Machine-learning estimates for materials that may not exist (not calculations).

At the ML-HSE06 with spin-orbit coupling level, monoclinic Al3 N3 S2 Sn2 Ti1 (space group P2<sub>1</sub>/m, No. 11) shows an estimated band gap of 0.00 eV.

According to ML-HSE, orthorhombic Ge2 O6 Tc1 (space group Pnnm, No. 58) has an estimated band gap of 2.92 eV.

According to ML-HSE, rhombohedral Ga1 Lu3 O6 (space group R-3, No. 148) has an estimated band gap of 5.58 eV.

According to ML-HSE, monoclinic Ge3 O5 (space group P2/c, No. 13) has an estimated band gap of 3.60 eV.